Machine-learning estimates, not calculations

surrogate HSE06 predicts that Cu at an interstitial site directly beside a single Cu interstitial in monoclinic HfO2 (space group P21/c) (remark: shallow levels aren't counted) has a E(+4/+3) − E_VBM of 1.85 eV.